# Neural-network predictions

ZrCrCo2Si2 (Pmc21)
functional: ML-r²SCAN+rVV10
shear modulus of elasticity: 109 GPa

CaO (P21/c), Co on Ca's site
functional: ML-HSE06 hybrid DFT
remark: further charges may be stable
charge-state transition level (0/1+) referenced to the VBM: 1.47 eV

GeO2(110) (rutile structure)–Ga(010) interface
functional: ML-r²SCAN+rVV10 with HSE06 band edges
electron Schottky barrier: 0.62 eV

interface of Sr0.5Pb0.5HfO3 with YLuO3, coherently strained to (001)-oriented Ba0.5Pb0.5TiO3
functional: an ML model of a dielectric-dependent hybrid + SOC
remark: this method failed a lab check
valence band step from YLuO3 to Sr0.5Pb0.5HfO3: 0.23 eV